These calculated values have been blurred a little, so none is exact.

For Ge in the Ti matrix (T = 850 K), the E_seg at the most stable site at the approximate r2SCAN level of theory is about -0.22 eV.
Using approximate r2SCAN, we find that the E_seg at the most stable site for Al in the Au matrix (T = 700 K) is -0.65 eV.
Within approximate r2SCAN, the E_seg at the most stable site for Pd-doped hcp-Co at 800 K comes to about -0.22 eV.
Approximate r2SCAN E_seg at the most stable site for Co in Al at 850 K: about -1.07 eV.
For B in the Ir matrix (T = 650 K), approximate r2SCAN gives the E_seg at the most stable site as -1.78 eV.
As for W in the Ni matrix (T = 700 K), the E_seg at the most stable site with approximate r2SCAN comes out at -0.40 eV.
As for Ni in the Co matrix (T = 400 K), the E_seg at the most stable site with approximate r2SCAN comes out at about 0.02 eV.
Turning to As in the W matrix (T = 550 K), the approximate r2SCAN E_seg at the most stable site amounts to about -2.81 eV.
If approximate r2SCAN is used for W in the Ni matrix (T = 700 K), the resulting E_seg at the most stable site is -0.32 eV.
The approximate r2SCAN result for the E_seg at the most stable site of Nb in the Ni matrix (T = 900 K) is -0.70 eV.
The short answer is that the approximate r2SCAN E_seg at the most stable site for Au in the Co matrix (T = 550 K) is -1.3 eV.
The approximate r2SCAN data give the E_seg at the most stable site for Ba in the Mo matrix (T = 650 K) as about -3.0 eV.
